Estimates, from a fitted model

# ML-estimated resistivity [μΩ cm]; ML-estimated highest phonon frequency [cm^-1]
B2DyLi2S (I4/mmm) = 65, 737
GdOs4Sb12 = 249, 233
CaSb2Fe2 = 210, 247
SmCo2Ge9 = 65, 291
TiCuP2 = 74, 419
CaB12Os4 = 94, 953
Sc3SnSe2 = 46.2, 250
Eu2Tc3Ni = 136, 254